K2C3HO3N3·2H2O (space group Imm2) by ML-DFT-r2SCAN -> effective mass of electrons 2.8 m_e
crystalline HfN on top of HfO2 by ML-DFT-r2SCAN (remark: a learned potential made the glass; this method failed a lab check) -> effective metal work function 3.55 eV
C5H6GaN3O2 (space group R3m) by ML-r2SCAN+rVV10 -> effective mass of electrons 3.5 m_e
Rb2ZrTe3O12 (space group R-3m) by ML-DFT-r2SCAN -> εs 15.5
film of hexagonal CdSe (11-20) on ZnGeP2 (110) by ML-r2SCAN+rVV10 with HSE06 band edges -> valence-band offset (CdSe minus ZnGeP2) -0.64 eV
film of RuP2 (010) on RbTbS2 (10-11) by ML-r2SCAN+rVV10 with HSE06 band edges (remark: 4f levels left out) -> valence-band offset (RuP2 minus RbTbS2) 0.84 eV
CaY2Te4 (space group Fd-3m) by ML-DFT-r2SCAN (remark: without LO-TO splitting) -> maximum zone-center phonon frequency (no LO-TO splitting) 202 1/cm
film of ZnGa2S4 (100) on monoclinic Ga2O3 (100) by ML-r2SCAN+rVV10 with HSE06 band edges -> valence-band offset (ZnGa2S4 minus Ga2O3) -0.18 eV
CsNaHgS2 (space group Cmme), Cs–Na antisite pair, charge: 0 by ML-r2SCAN+rVV10 -> energy cost of swapping two nearby atoms 1.63 eV
Ba2InVO6 (space group Fm-3m) by ML-r2SCAN and HSE06 -> optical dielectric constant 5.12
62.1SiO2–26.2Al2O3–11.7Ta2O5 glass (mol%) by an ML model of a learned potential -> dens. 3.31 g/cm3
inverse spinel magnesium indium oxide (space group Imma) by ML-DFT-HSE06 -> optical dielectric constant 3.70